Estimated by a model fitted to DFT

According to estimated HSE06, the 1NN complex of the La-on-Sc substitution with an extra Cu atom between lattice sites in cubic Sc2O3 has a binding energy of the complex formed via La_Sc(0) + Cu_i(+2) → La_Sc–Cu_i(+2) of 0.11 eV.

At the surrogate HSE06 level, a nearest-neighbor pair of a N interstitial and the O vacancy in m-HfO2 shows a complex binding energy, v_O(0) + N_i(-3) → v_O–N_i(-3) of 1.01 eV.

At the ML-HSE06 level, an extra, interstitial Na atom beside substitutional La on the In sublattice in CuAu-I ordered InGaAs2 (P-4m2) (an ordered alloy) shows an energy lowering upon pairing, La_In(0) + Na_i(+1) → La_In–Na_i(+1) of 0.09 eV.

At the ML-HSE06 level, the nearest-neighbour configuration of B at a site normally held by C and I occupying one Si site in 4H-SiC (P63mc) shows a binding energy (attraction positive) for B_C(-1) + I_Si(+2) → B_C–I_Si(+1) of 2.07 eV.

At the estimated HSE06 level, As at a site normally held by O adjacent to F at a site normally held by O in rutile (TiO2) shows a binding energy (positive if they attract) (As_O(-1) + F_O(0) → As_O–F_O(-1)) of 0.12 eV.

According to ML-estimated HSE06, the Nb_Si-Zr_Si complex in alpha-quartz SiO2 has a binding energy (positive if they attract) (between neutral defects) of 0.25 eV.

At the ML-predicted HSE06 level, the Fe_i-H_i complex in zinc-blende GaAs shows an energy gain upon Fe_i(+1) + H_i(+1) → Fe_i–H_i(+2) of -0.17 eV.

According to ML-predicted HSE06, a nearest-neighbor pair of Zr substituting for Ga and substitutional P on the In sublattice in InGaZnO4 (P2/m) (an ordered alloy) has a binding energy in the neutral charge state of 0.4 eV.

At the estimated HSE06 level, a nearest-neighbor pair of a Si atom occupying an O site and a Mg_Cu substitution in cuprite Cu2O shows a binding energy with the Fermi level at mid-gap of 0.2 eV.

According to ML-estimated HSE06, a nearest-neighbor pair of beryllium in place of one zirconium atom and aluminum substituting for silicon in zircon, ZrSiO4 has a binding energy of the pair in charge state -2 of 0.27 eV.

According to estimated HSE06, the 1NN complex of Cd occupying one Zr site with the C-on-O substitution in monoclinic ZrO2 (P21/c) has a fixed-charge binding energy (q = -1) of 1.23 eV.

At the ML-estimated HSE06 level, a complex of Se in place of one O atom and Zr on the Ga site in beta-Ga2O3 (C2/m) shows a binding energy with the Fermi level at the conduction band's bottom of -0.38 eV.

At the ML-predicted HSE06 level, the nearest-neighbour pair of B on the Ge sublattice and one Al atom in place of a host Ge atom in quartz-type GeO2 shows a binding energy (positive if they attract) (Al_Ge(-1) + B_Ge(0) → Al_Ge–B_Ge(-1)) of 0.62 eV.

At the ML-predicted HSE06 level, Sc occupying one Ti site and substitutional Ag on the Sr site side by side in antiferrodistortive SrTiO3 shows a fixed-charge binding energy for Ag_Sr(-1) + Sc_Ti(-1) → Ag_Sr–Sc_Ti(-2) of -0.08 eV.

At the estimated HSE06 level, a single O interstitial with an extra Mn atom between lattice sites as its nearest neighbour in fluorite CaF2 shows an energy gain upon Mn_i(+1) + O_i(-2) → Mn_i–O_i(-1) of 1.55 eV.

According to surrogate HSE06, Sc on B's site next to interstitial C in bulk hexagonal BN has a complex binding energy for total charge -1 of 1.6 eV.